# Predictions of a model fitted to DFT for known or invented materials (not first-principles results)

1. a-Ho0.8Ta0.2O1.7 gate dielectric on 4H-SiC: ML-r2SCAN with hybrid band edges (remark: a learned potential made the glass; this method failed a lab check; 4f levels left out) conduction band offset (Ho0.8Ta0.2O1.7 minus 4H-SiC) 0.2 eV
2. a-Sr0.8Si0.2O1.2 gate dielectric on InAs: ML-r2SCAN with hybrid band edges (remark: a learned potential made the glass; this method failed a lab check) conduction band offset (Sr0.8Si0.2O1.2 minus InAs) 3.1 eV
3. a-Al2Ti2O7 gate dielectric on 4H-SiC: ML-r2SCAN with hybrid band edges (remark: a learned potential made the glass; this method failed a lab check) conduction band offset (Al2Ti2O7 minus 4H-SiC) 0.0 eV
4. a-Ta0.9Ga0.1O2.4 gate dielectric on 4H-SiC: ML-r2SCAN with hybrid band edges (remark: a learned potential made the glass; this method failed a lab check) conduction band offset (Ta0.9Ga0.1O2.4 minus 4H-SiC) 0.4 eV
5. amorphous Ga2Ti2O7 on Ge: ML-r2SCAN with hybrid band edges (remark: a learned potential made the glass; this method failed a lab check) conduction band offset (Ga2Ti2O7 minus Ge) 1.4 eV
6. a-Be0.9Ti0.1O1.1 gate dielectric on GaN: ML-r2SCAN with hybrid band edges (remark: a learned potential made the glass; this method failed a lab check) conduction band offset (Be0.9Ti0.1O1.1 minus GaN) 2.0 eV
7. a-Pr2Si2O7 gate dielectric on single-layer MoSe2: ML-r2SCAN with hybrid band edges (remark: a learned potential made the glass; this method failed a lab check; 4f levels left out) conduction band offset (Pr2Si2O7 minus MoSe2) 2.8 eV
8. a-ScO1.09N0.27 gate dielectric on single-layer MoS2: ML-r2SCAN with hybrid band edges (remark: a learned potential made the glass; this method failed a lab check) conduction band offset (Sc1O1.09N0.27 minus MoS2) 2.5 eV
9. a-Sc0.7Mg0.3O0.82N0.35 gate dielectric on GaN: ML-r2SCAN with hybrid band edges (remark: a learned potential made the glass; this method failed a lab check) conduction band offset (Sc0.7Mg0.3O0.82N0.35 minus GaN) 1.0 eV
10. a-Ta0.7Zr0.3O2.35 gate dielectric on GaN: ML-r2SCAN with hybrid band edges (remark: a learned potential made the glass; this method failed a lab check) conduction band offset (Ta0.7Zr0.3O2.35 minus GaN) 1.3 eV
11. a-Al0.5B0.5O0.6N0.6 gate dielectric on InSb: ML-r2SCAN with hybrid band edges (remark: a learned potential made the glass; this method failed a lab check) conduction band offset (Al0.5B0.5O0.6N0.6 minus InSb) 3.7 eV
12. a-Zr0.6Ga0.4O1.8 gate dielectric on GaN: ML-r2SCAN with hybrid band edges (remark: a learned potential made the glass; this method failed a lab check) conduction band offset (Zr0.6Ga0.4O1.8 minus GaN) 1.4 eV